# Values estimated by a neural network for possibly hypothetical materials (not calculations)

[ML-HSE06 with spin–orbit coupling] Ge/Si0.65625Ge0.34375 on Si(110) (remark: this method failed a lab check): valence-band edge of Ge above that of Si0.65625Ge0.34375 = 0.72 eV
[ML-r²SCAN] W on O-terminated diamond(111): interfacial energy σ = -3.36 J m⁻²
[ML-r²SCAN] Hg2MgO2 (space group R-3m): E_form = -1.31 eV atom⁻¹
[ML-r²SCAN] ZrMn3 (space group P1): E_form = -0.06 eV atom⁻¹
[ML-r²SCAN] NbV7 (100) (space group I4/mmm): work function Φ = 4.63 eV
[ML-HSE] ordered Cd0.7Zn0.3O (space group P-6m2): predicted energy gap = 0.88 eV
[ML-r2SCAN with HSE06 band edges] AuIn2/gallium nitride (10-10) Schottky junction (remark: this method failed a lab check): n-type Schottky barrier = 1.14 eV
[ML-RPBE] MnZn5 (space group Cmmm), (131) surface: Ead of H using RPBE = 0.15 eV